Values estimated by a neural network for materials that may not exist (not simulated directly):

ML-r²SCAN with HSE06 band edges run on Ca2SiO4 [#62], aluminum-on-silicon substitution (Al(Si)) (remark: further charges may be stable) finished: charge-state transition level (0/-) referenced to the VBM = 1.85 eV
ML-r²SCAN+rVV10 with HSE06 band edges run on Ca2Bi2Se5 [#164], yttrium-on-calcium substitution (Y(Ca)) (remark: further charges may be stable) finished: charge-state transition level (0/-) referenced to the VBM = 1.55 eV